# Surrogate-model predictions for materials that may not exist (not simulated directly)

ML-r²SCAN run on CaZr2Pd3WO12 [Pna21, No. 33] finished: isotopically pure average lattice thermal conductivity at 300 K (r2SCAN, BTE) = 3.3 W m⁻¹ K⁻¹